Estimates for ideal, clean interfaces

| Compound | Functional | Remark | Work of separation [J/m²] |
|---|---|---|---|
| film of Zn(0001) on SrGeTeO$_{6}$(11$\bar{2}$0) | ML-r2SCAN+rVV10 | this method failed a lab check: work of separation | 1.51 |
| film of Au(110) on PtGe$_{2}$(101) | ML-r2SCAN+rVV10 | - | 2.02 |
| film of NiB(010) on Mo(110) | ML-r2SCAN+rVV10 | - | 4.43 |
| film of Si(111) on SnSb$_{2}$Te$_{4}$(0001) | ML-r2SCAN+rVV10 | - | 1.03 |
| film of Ti(10$\bar{1}$1) on ScAl$_{3}$(100) | ML-r2SCAN+rVV10 | - | 4.03 |
| film of cubic C(110) on hexagonal CdSe(11$\bar{2}$0) | ML-r2SCAN+rVV10 | - | 1.23 |
| film of YMg(111) on SrMg$_{2}$Sb$_{2}$(0001) | ML-r2SCAN+rVV10 | this method failed a lab check: work of separation | 1.61 |
| Fm-3m Pb(111) on P-3m1 La2O3(01-11) | ML-r2SCAN+rVV10 | this method failed a lab check: work of separation | 0.54 |
| Fd-3m YIr2(110) on P42/mnm CrO2(110) | ML-r2SCAN+rVV10 | - | 2.91 |
| TiN(001) on OsB2(110) (ruthenium diboride structure) | ML-r2SCAN+rVV10 | this method has passed no lab check, and failed one on pairs that react | 2.07 |
| film of RhSi(100) on InGaSb$_{2}$(001) [zincblende (100)] | ML-r2SCAN+rVV10 | this method failed a lab check: work of separation | 1.68 |
| film of Ti$_{2}$O(10$\bar{1}$0) on HfSe$_{2}$(0001) | ML-r2SCAN+rVV10 | this method failed a lab check: work of separation | 1.91 |
| X1 oxyorthosilicate-structured La$_{2}$SiO$_{5}$(100)/RuAl(110) interface | ML-r2SCAN+rVV10 | this method failed a lab check: a work of adhesion's change between two substrates | 1.12 |
| film of TaB$_{2}$(0001) on NaCl(100) | ML-r2SCAN+rVV10 | this method failed a lab check: work of separation | 0.37 |
| film of hexagonal La(0001) on CaCN$_{2}$(01$\bar{1}$2) | ML-r2SCAN+rVV10 | this method failed a lab check: work of separation | 0.82 |
| film of Ca(110) on LaMg$_{2}$(110) | ML-r2SCAN+rVV10 | - | 1.3 |
| film of Zr$_{5}$Te$_{4}$(110) on NiSb(10$\bar{1}$0) | ML-r2SCAN+rVV10 | - | 1.03 |
| Pm-3m Pd3Sn(100) on Fdd2 Y3Ge5(001) | ML-r2SCAN+rVV10 | - | 4.09 |
| film of Rb$_{2}$O(111) on cubic GeTe(110) | ML-r2SCAN+rVV10 | - | 0.41 |
| film of CoGe$_{2}$(111) on CsPbCl$_{3}$(110) | ML-r2SCAN+rVV10 | this method failed a lab check: work of separation | 0.38 |
| I4/mmm NbPd3(112) on I4/mmm ZrH2(101) | ML-r2SCAN+rVV10 | - | 2.87 |
| film of CsBr(100) on ThS$_{2}$(100) | ML-r2SCAN+rVV10 | - | 0.74 |
| Y(0001) on YVO4(100) (zircon structure) | ML-r2SCAN+rVV10 | this method failed a lab check: a work of adhesion's change between two substrates | 2.29 |
| Ni(111) on Ta2O5(110) (B-type pentoxide structure) | ML-r2SCAN+rVV10 | this method failed a lab check: a work of adhesion's change between two substrates | 1.33 |
| film of YNi$_{2}$(100) on Gd$_{2}$Ti$_{2}$O$_{7}$(100) | ML-r2SCAN+rVV10 | this method failed a lab check: work of separation | 2.73 |
| film of Ta(110) on orthorhombic SrZrO$_{3}$(010) | ML-r2SCAN+rVV10 | this method failed a lab check: work of separation | 1.95 |
| film of Nb(110) on MoP(10$\bar{1}$0) | ML-r2SCAN+rVV10 | - | 4.62 |
| film of Co$_{2}$Al$_{9}$(001) on TiSi(001) | ML-r2SCAN+rVV10 | - | 3.07 |
| film of Sm$_{2}$O$_{2}$Te(101) on trigonal La$_{2}$O$_{3}$(0001) | ML-r2SCAN+rVV10 | - | 1.03 |
| P-3m1 Ag2F(01-11) on P-3m1 PtTe2(0001) | ML-r2SCAN+rVV10 | - | 0.78 |
| film of NbRh$_{3}$(110) on body-centered cubic W(111) | ML-r2SCAN+rVV10 | - | 5.88 |
| TaN-terminated ε-Fe2N-structured Ta$_{2}$N(11$\bar{2}$1)/Cu$_{3}$Au(111) interface | ML-r2SCAN+rVV10 | this method has passed no lab check, and failed one on pairs that react | 3.21 |